amorphous In0.7Si0.22Y0.08Ox by ML-DFT (r2SCAN) (remark: a learned potential made the glass) => static dielectric constant 13.6
rhombohedral Al2 Co7 La3 (#166), neutral vacant Al site, Al-rich by ML-DFT (r2SCAN) => defect formation energy 1.87 eV
Al3Sr on amorphous Al2O3 by ML-DFT (r2SCAN) (remark: a learned potential made the glass) => unrelaxed work of separation 1.55 J/m²
monoclinic Cd3 O16 P4 Te1 (#12) by ML-hybrid DFT (HSE06) => estimated band gap 4.04 eV
rhombohedral B3 Cd1 Hf2 (#166) by ML-DFT (r2SCAN) => bulk modulus 164 GPa
triclinic O16 P4 Y3 Zr1 (#1) by ML-DFT (r2SCAN) (remark: without LO-TO splitting) => top optical phonon 1142 cm-1
ML PdSe2 supported on VN (100) by ML-r2SCAN+rVV10 with HSE06 band edges (remark: this method failed a lab check) => electron barrier 0.55 eV
ML α-In2Se3 (octahedral In down) supported on W (111) by ML-r2SCAN+rVV10 => unrelaxed work of separation 4.30 J/m²
AlSi2 (I4/mmm), (110) surface by ML-DFT (PBEsol) => work function 4.34 eV
Ti3Au/AlN (10-10) interface by ML-DFT (r2SCAN) => interface energy 1.68 J/m²
cubic Ga1 P4 Sc3 (#215), antisite P on the Sc sublattice, in the growth that favours it most by ML-r2SCAN with HSE06 band edges (remark: further charges may be stable) => formation energy with Fermi level in mid gap 1.65 eV
4H-SiC with an a-Ga0.7Y0.3O1.29N0.14 overlayer by ML-r2SCAN with hybrid band edges (remark: a learned potential made the glass; this method failed a lab check) => electron barrier -0.58 eV
Zn0.375Cd0.625S0.0625Se0.9375/MgSe on a (001) In0.5Al0.5As substrate by ML-HSE06 with spin–orbit coupling (remark: this method failed a lab check) => hole barrier from the first layer into the second 0.86 eV
hexagonal F1 H1 N2 Sb1 V4 (#186) by ML-DFT (r2SCAN) => estimated band gap 0.00 eV
Bi(0001) on NbB(010) (CrB structure) by ML-r2SCAN+rVV10 (remark: this method failed a lab check) => work of separation 2.10 J/m²
triclinic C3H4Cl2N4O4 (#2) by ML-DFT (r2SCAN) (remark: without LO-TO splitting) => top optical phonon 3288 cm-1
Fm-3m Ni(110) on I-42d CuGaTe2(110) by ML-r2SCAN+rVV10 (remark: this method failed a lab check) => work of separation 2.53 J/m²
cubic Cr1 Mo2 (#227), neutral vacant Cr site, Cr-rich by ML-DFT (r2SCAN) => defect formation energy 2.43 eV
monoclinic Ir1 Mg13 (#12) by ML-DFT (PBEsol) => bulk modulus 44.4 GPa
Fm-3m LaTe(100) on F-43m ZnTe(110) by ML-r2SCAN+rVV10 with HSE06 band edges (remark: this method failed a lab check) => electron barrier 0.78 eV
tetragonal Ce1 I1 O1 (#129), at 300 K by ML-r2SCAN+rVV10 => isotopically pure lattice thermal conductivity 4.3 W/(m K)
amorphous Ta0.54Sb0.28Se0.14As0.04 by ML-r2SCAN+rVV10 (remark: a learned potential made the glass) => formation energy -0.13 eV/atom
amorphous Al0.47Si0.39Y0.09Sr0.05Ox by ML-DFT (r2SCAN) (remark: a learned potential made the glass) => formation energy -3.12 eV/atom
OAlC (P63/mcm), (30-34) surface by ML-RPBE => adsorption energy of N by RPBE 0.72 eV
Li4Ge5O12 (P-1) by ML-DFT (r2SCAN) => shear modulus 56 GPa
triclinic C20H14SSe (#2) by ML-r2SCAN+rVV10 => shear modulus 4.86 GPa
SiO2/HfO2 (amorphous, oxide dipole layer with Ga/In = 50/50) by ML-DFT (r2SCAN) (remark: a learned potential made the glass; this method failed a lab check; the HfO2 is largely crystalline) => threshold shift -0.037 V
cubic Ag3 Ge3 P6 Sn2 (#217), vacant Sn site, in the growth that favours it most by ML-r2SCAN with HSE06 band edges (remark: further charges may be stable) => formation energy with Fermi level in mid gap 0.60 eV
monoclinic Al1 As1 O4 Sn1 (#11) by ML-hybrid DFT (HSE06) => static permittivity 11.7
NbTi deposited on a-HfSiO4 by ML-DFT (r2SCAN) (remark: a learned potential made the glass) => unrelaxed work of separation 2.79 J/m²
rhombohedral YOF (0001)/tetragonal SrS2 (100) heterojunction by ML-r2SCAN+rVV10 with HSE06 band edges => valence offset (film less substrate) -3.40 eV
Sm5Fe2Pb6O5 (C2/m), (110) surface by ML-DFT (r2SCAN) => work function 3.45 eV